crystal  symmetry  system  method  remark  result
ErCuW2O8  P-1  -  ML-HSE06  -  electronic permittivity 4.51
TlMg2F5  Cmcm, no. 63  -  ML-HSE06  -  electronic permittivity 2.44
RuAl(110)/N-terminated Ta2N(0001)  -  -  ML-r²SCAN+rVV10  this method failed a lab check  work of separation 2.88 J/m²
P4_2/mnm Bi2MgO6(110) with a Pnma GeSe(001) overlayer  -  -  ML-r²SCAN+rVV10 with HSE06 band edges  -  valence offset (film less substrate) 1.51 eV
V2AsPO8  Cm, no. 8  -  ML-r²SCAN+U  without LO-TO splitting  highest zone-center phonon frequency 1117 cm⁻¹
Hf2Tl2Ga2Se3S3  P212121  (120) surface  ML-r²SCAN+rVV10  -  ionization potential 4.95 eV
CuGeS2  Pmc21  at 300 K  ML-r²SCAN+rVV10  -  isotopically pure lattice thermal conductivity 6.6 W/(m K)
S2GeBi2 (121) surface  Immm, no. 71  -  ML-r²SCAN  -  work function 4.15 eV
Ca4Ta3Zn2Ga3O18  Ccce, no. 68  -  ML-r²SCAN  -  formation energy -2.77 eV per atom
SrZnPF  P4/nmm, no. 129  Ge_P center  ML-r²SCAN with HSE06 band edges  further charges may be stable  transition level above valence band (0/-1) 0.61 eV
Ac2MnO4 (100) surface  Fd-3m, no. 227  -  ML-r²SCAN  -  ionization potential 3.23 eV
Hf3SnO8  Pmmm, no. 47  -  ML-r²SCAN  -  formation energy -3.28 eV per atom
Cs2TeO3  C2/m, no. 12  -  ML-PBE0  -  formation energy -1.47 eV per atom
Cd(0001)/HfSiO4(100)  -  -  ML-r²SCAN+rVV10 with HSE06 band edges  -  electron barrier 2.04 eV
CuAl on GaSb(001)  -  -  ML-r²SCAN  -  interface energy 1.02 J/m²
junction between Mg0.125Cd0.25Zn0.625O and In0.3125Al0.6875N, coherently strained to (10−10)-oriented GaN  -  -  ML-HSE06 + spin-orbit coupling  this method failed a lab check  hole barrier from the first layer into the second 0.11 eV
Al2AmSi2O8  P-3c1, no. 165  -  ML-r²SCAN  -  electronic permittivity 3.15
K2MoSi3O9  P-1, no. 2  -  ML-r²SCAN+U and HSE06  -  static dielectric constant 7.4
SrGeO2  P1, no. 1  -  ML-r²SCAN+U, with HSE06's ε∞  -  static dielectric constant 12.0
Mg3In2Ga4Te3S3O6  R3, no. 146  -  ML-r²SCAN and r²SCAN+rVV10  -  electronic permittivity 5.34
junction between β-Al0.5Ga1.5O3 and β-Al0.5In0.25Ga1.25O3, coherently strained to (010)-oriented β-Al1.25In0.25Ga0.5O3  -  -  an ML model of a dielectric-dependent hybrid + spin-orbit coupling  this method failed a lab check  electron barrier from the first layer into the second -0.29 eV
Y5Si3 on top of AlAs(001)  -  -  ML-r²SCAN  -  interface energy -0.49 J/m²
BaCa2As2  P-3m1, no. 164  -  ML-r²SCAN and r²SCAN+rVV10  -  static dielectric constant 13.3
TiAsSeS glass (atomic ratio Ti:As:Se:S = 12:11:73:4)  -  -  ML-r²SCAN with HSE06's shift  a learned potential made the glass; this method failed a lab check  predicted Tauc gap 1.43 eV
Mn2VNi15Rh2  P4mm, no. 99  -  ML-r²SCAN  -  formation energy -0.10 eV per atom
Au2Pb on ZnO(000-1)  -  -  ML-r²SCAN with HSE06 band edges  this method failed a lab check  electron barrier 0.71 eV
Pm-3m NdB6(111)/F-43m AgI(110) contact  -  -  ML-r²SCAN+rVV10 with HSE06 band edges  this method failed a lab check; 4f levels left out  electron barrier 0.91 eV
crystalline Zr3BaN4/amorphous Al2O3  -  -  ML-r²SCAN  a learned potential made the glass  unrelaxed work of separation 1.79 J/m²
CaBi6V4O20  P-1, no. 2  -  ML-r²SCAN  without LO-TO splitting  highest zone-center phonon frequency 917 cm⁻¹
MnFe2Co3  P4/nmm, no. 129  -  ML-PBEsol  -  resistivity at 300 K 4.9 μΩ cm
CsMgZn3P3  Fmmm, no. 69  -  ML-r²SCAN  -  electronic permittivity by r2SCAN 7.96
LuBiS3  Pnma, no. 62  -  ML-r²SCAN  -  bulk modulus 47.6 GPa